- La2GaSn2 (space group #12): ML-r²SCAN shear modulus G 34 GPa